Output of a DFT surrogate for real and hypothetical materials

We ran ML-DFT-r2SCAN on the La-Ga-Os compound La2Ga6Os in Fm-3m and found that its average interband ε₂ between 800 and 2500 nm is 30.6.
When Rb4Te3S3 in P1 is calculated with ML-r2SCAN+rVV10 and r2SCAN, the hole-polaron mass m_pol is 3.08 m0.
We ran ML-DFT-r2SCAN on the barium strontium yttrium oxide BaSrY2O6 in P4mm and found that its e⁻ polaron binding energy is 211 meV.
When the selenium self-interstitial in ordered Hg0.2Zn0.8Se in I-4m2 (at the chemical potential limit most favorable to the defect) is calculated with ML-r2SCAN+rVV10 with HSE06 band edges (remark: further charges may be stable), the defect formation energy of the +1 charge state for EF at the valence band edge is 1.56 eV.
When Sr10Sc2Al3In5O25 in C2 is calculated with ML-r2SCAN shifted to the HSE06 gap, the predicted blueshift of the absorption onset from the bandgap is 0.408 eV.
We ran ML-DFT-r2SCAN on LiNd2SbO6 in P2_1/c (at 300 kelvin) and found that its lattice part of the thermal conductivity along c is 3.01 W/m·K.
We ran ML-DFT-PBEsol on the strontium zinc arsenide SrZnAs2 in I4/mmm and found that its theoretical density is 5.66 g/cm3.
When N on O's site in Hf3ZrO8 in P1 is calculated with ML-DFT-HSE06 (remark: further charges may be stable), the (0/-) defect level below the bottom of the conduction band is 3.84 eV.
We ran ML-DFT-r2SCAN on the lanthanum iridium oxide La2IrO6 in P2_12_12_1 and found that its density of states effective mass of holes is 11.1 m0.
We ran ML-r2SCAN+U on BaUTa3Mn3O14 in P2 and found that its electron effective mass along c is 20.7 m0.
We ran ML-r2SCAN+rVV10 on LiYGe2Se4 in Cm and found that its bulk modulus is 41 GPa.
When FePt6CaCo10Ni12 in P4mm is calculated with ML-DFT-r2SCAN, the largest site-resolved magnetic moment is 2.88 μB.
We ran ML-r2SCAN+rVV10 shifted to the HSE06 gap on calcium gallium sulfide in P4/nbm and found that its static index of refraction (electronic only) is 2.30.
We ran ML-DFT-r2SCAN on Ac2Pd2Ge in Pmmm and found that its Fermi-level density of states is 0.306 per eV per atom.
When FeAs3Ru3W2 in P-62m is calculated with ML-DFT-r2SCAN, the imaginary part of the interband dielectric function at 0.75 eV is 45.5.
When orthorhombic YSi (001) on top of rhombohedral Zr3O (11-23) is calculated with ML-r2SCAN+rVV10, the smallest cross-interface atomic separation is 2.60 angstrom.
We ran ML-DFT-HSE06 on the (001) surface of BaSr8Mo3O18 in P1 (from the bulk band edges) and found that its CBM depth below vacuum is 1.29 eV.
We ran ML-r2SCAN+rVV10 on the gold aluminum vanadium telluride AuAlV4Te8 in F-43m and found that its F_vib(298 K) is -37 meV per atom.
We ran ML-DFT-r2SCAN on Hf4GaC2P in P-6m2 and found that its λ at the reflectance dip is 473 nm.
When AlSiSe3 in P-31m is calculated with ML-r2SCAN+rVV10, the frequency of the highest longitudinal optical (LO) mode at the Γ point is 507 cm-1.
When Na2ZrNiCu2Al3 in Amm2 is calculated with ML-DFT-r2SCAN, the E is 83 GPa.
We ran ML-DFT-r2SCAN on the yttrium silver silicide Y3Ag7Si2 in R-3m and found that its volume per atom is 19.8 Å^3/atom.
When ThMn2NbGaCo4 in Pmmn is calculated with ML-DFT-PBEsol, the magnetization is 0.254 T.
We ran ML-DFT-HSE06 on the lithium magnesium aluminum fluoride Li2MgAlF7 in Imma and found that its electronic zero-frequency reflectivity R(0) is 0.0249.